Properties predicted by machine learning (not simulated directly):

Crystal & Space group & System & Theory & Activation energy for migration [eV] \\
\hline
CaS & Fm-3m & Ca migration by the interstitial mechanism, charge: 2, path: the easiest & ML-r²SCAN+rVV10 on a learned potential's paths & 0.98 \\
Cs$_{2}$Dy$_{2}$SeS$_{3}$ & R-3m, No. 166 & vacancy-mediated cesium self-diffusion, ion charge: 2, path: the easiest & ML-r²SCAN on a learned potential's paths & 0.57 \\
Nd2HfS5 & Pnma & Hf migration by the vacancy mechanism, charge: 2, path: the easiest & ML-HSE06 on a learned potential's paths & 1.69 \\
KLiTe & P4/nmm, No. 129 & vacancy-mediated lithium self-diffusion, ion charge: 1, path: the easiest & ML-r²SCAN+rVV10 on a learned potential's paths & 0.64 \\
MgSiO$_{3}$ & C2/c, No. 15 & migration of the magnesium interstitial, ion charge: 2, path: the easiest & ML-HSE06 on a learned potential's paths & 1.09 \\
CaLa$_{2}$Se$_{4}$ & I-42d, No. 122 & vacancy-mediated lanthanum self-diffusion, ion charge: 2, path: the easiest & ML-HSE06 on a learned potential's paths & 1.66 \\
Ba$_{2}$ZnO$_{3}$ & C2/c, No. 15 & vacancy-mediated zinc self-diffusion, ion charge: 2, path: the easiest & ML-r²SCAN on a learned potential's paths & 3.39 \\
Ta$_{6}$WFe & I4/mmm, No. 139 & migration of the tungsten interstitial, path: the easiest & ML-r²SCAN on a learned potential's paths & 0.57 \\
Ca2Bi2O5 & P21/c & Ca migration by the vacancy mechanism, charge: 2, path: the easiest & ML-r²SCAN on a learned potential's paths & 1.16 \\
Rb$_{4}$PbO$_{3}$ & Pbca, No. 61 & vacancy-mediated oxygen self-diffusion, ion charge: -2, path: the easiest & ML-r²SCAN on a learned potential's paths & 0.67 \\
Ag$_{2}$PS$_{3}$ & P2$_{1}$2$_{1}$2$_{1}$, No. 19 & migration of the phosphorus interstitial, ion charge: 2, path: the easiest & ML-r²SCAN on a learned potential's paths & 0.59 \\
Li$_{2}$CdGeO$_{4}$ & P1, No. 1 & vacancy-mediated cadmium self-diffusion, ion charge: 3, path: the easiest & ML-HSE06 on a learned potential's paths & 0.92 \\
Hg2ZrO4 & P4122 & O migration by the interstitial mechanism, path: the easiest & ML-HSE06 on a learned potential's paths & 0.88 \\
BiInTe3 & P2/m & Bi migration by the vacancy mechanism, charge: 3, path: the easiest & ML-r²SCAN+rVV10 on a learned potential's paths & 1.37 \\
Al3GaAs4 & P-43m & Al migration by the vacancy mechanism, charge: 3, path: the easiest & ML-r²SCAN+rVV10 on a learned potential's paths & 1.80 \\
Sr5Ta4O15 & P-3c1 & Sr migration by the interstitial mechanism, charge: 2, path: the easiest & ML-r²SCAN on a learned potential's paths & 0.38 \\
TiTa$_{3}$C$_{4}$ & Pm-3m, No. 221 & vacancy-mediated titanium self-diffusion, path: the easiest & ML-r²SCAN on a learned potential's paths & 4.33 \\
CdP$_{2}$ & P4$_{3}$2$_{1}$2, No. 96 & vacancy-mediated cadmium self-diffusion, ion charge: 2, path: the easiest & ML-r²SCAN on a learned potential's paths & 0.75 \\
Sn$_{3}$ZnO$_{4}$ & Cm, No. 8 & migration of the tin interstitial, ion charge: 2, path: the easiest & ML-HSE06 on a learned potential's paths & 0.33 \\
C12H15Cl3NO5P & P21 & Cl migration by the vacancy mechanism, charge: 1, path: the easiest & ML-HSE06 on a learned potential's paths & 0.83 \\
Sn$_{2}$PtAu & C2, No. 5 & migration of the tin interstitial, path: the easiest & ML-r²SCAN on a learned potential's paths & 0.34 \\
PdMgHg & P-62m, No. 189 & migration of the mercury interstitial, path: the easiest & ML-r²SCAN on a learned potential's paths & 0.11 \\
RbMgF$_{3}$ & Pm-3m, No. 221 & migration of the fluorine interstitial, ion charge: -1, path: the easiest & ML-HSE06 on a learned potential's paths & 0.06 \\
Ba$_{2}$PtSn$_{6}$ & Amm2, No. 38 & vacancy-mediated tin self-diffusion, path: the easiest & ML-r²SCAN+rVV10 on a learned potential's paths & 0.65 \\